Estimates, from a fitted model

Columns: ML-estimated volume per atom [Å³]; ML-estimated bulk modulus [gigapascals]
Ta4Rb3F15 = 15.72 44.0
Sr2CN2ClBr = 22.1 41.0
GaLi5S3I2 = 22.2 27.0
PH5RhC6 = 11.44 14.8
Ru2SrSi2 = 18.12 87
Na2Ag3 = 22.0 36.8
LiH3CNO3 = 9.24 20.8
PdTl2Be4K8F20 = 16.07 29.6
Bi2Ge3Se9 = 27.4 27.9
HgC6H5O2N5 = 11.44 11.3
Fe0.57Cu0.43Cr2S4 = 17.35 89
Dy2H4Se3O12 = 12.61 48.8
monoclinic Na2MnH8Cr2O12 (P21/c, #14) = 10.45 32.6
orthorhombic CsDy0.9Gd0.1ZnO3 (Cmcm, #63) = 17.16 77
rhombohedral Zn13Ba7 (R-3m, #166) = 27.0 28.9
Ag3Al7Tm = 17.45 95
Au2CaF8 = 15.18 19.5
MgCaPHO5 = 10.38 90
La2SnSe2ICl3 = 28.6 41.5
BaNa0.94Li0.06In2F9 = 14.09 53
LiEuCl4 = 23.4 32.5
monoclinic NaPH4O5 (P21/m, #11) = 9.90 30.3
monoclinic CdSbH7Ge3NO5 (P21/c, #14) = 13.03 24.0
Fm-3m TaHfPt2 = 16.79 229
H8Cr3 = 6.96 63
RbZnSe0.01S0.99ClO4 = 18.23 25.9
AlSc2Cl9 = 26.0 16.5
B4ZnO7 = 7.86 220
In0.68Ga0.32As = 26.1 63
SnSc3N = 17.46 113
B3CrS = 9.39 154
Na4H2SbN6O13 = 12.70 22.5